Estimated by a model fitted to DFT

compound  method  remark  work of separation W_sep [J m-2]
P2_13 RuSi (110) with a Pm-3m PrHg (111) overlayer  ML-r²SCAN+rVV10  this method failed a lab check: work of separation  3
Pm-3n Nb3Sn (111) with a Fm-3m Ca (111) overlayer  ML-r²SCAN+rVV10  -  2
I-42d CuGaSe2 (101) with an Ibam Ba2ZnSb2 (110) overlayer  ML-r²SCAN+rVV10  -  0.8
P6/mmm HfB2 (11-20) with a P6/mmm ThNi2 (0001) overlayer  ML-r²SCAN+rVV10  -  5.2
Fd-3m MgCu2 (111) with a P6/mmm TaB2 (0001) overlayer  ML-r²SCAN+rVV10  -  4.2
I-4 ZnIn2Se4 (100) with a P-4m2 InGaP2 (001) [zincblende (100)] overlayer  ML-r²SCAN+rVV10  -  0.8
Cmce Bi2TeO6 (010) with a P6_3/mcm Zr5Al3C (10-10) overlayer  ML-r²SCAN+rVV10  this method failed a lab check: work of separation  4.7
Fm-3m Th(110) on I4/m Ti5Se4(100)  ML-r²SCAN+rVV10  -  1.9